Estimated by a model fitted to DFT

| Compound | Functional | Remark | Work per unit area to separate the interface into two free surfaces [J m⁻²] |
|---|---|---|---|
| film of β-Mo2N (100) on cubic LaPt2 (110) | surrogate r²SCAN+rVV10 | - | 2.72 |
| film of cubic MgS (100) on trigonal CdAs2O6 (10-10) | surrogate r²SCAN+rVV10 | - | 0.77 |
| film of α-Pt2Si (101) on 4H-CdBr2 (0001) | surrogate r²SCAN+rVV10 | this method failed a lab check: work of separation | 0.49 |
| Fm-3m Co2MnSn(100) on P-3m1 Ba5Nb4O15(0001) | surrogate r²SCAN+rVV10 | this method failed a lab check: work of separation | 1.24 |
| F-43m BeSe(110) on Pnma Ca2Ge(011) | surrogate r²SCAN+rVV10 | - | 0.91 |
| P63/mmc Tc(0001) on C2/c V2Se9(110) | surrogate r²SCAN+rVV10 | this method failed a lab check: work of separation | 2.54 |
| P4/mbm Mo3B2(110) on Im-3m Ta(100) | surrogate r²SCAN+rVV10 | - | 5.86 |
| film of MAX-phase V2GaC (0001) on trigonal PtSe2 (0001) | surrogate r²SCAN+rVV10 | - | 2.51 |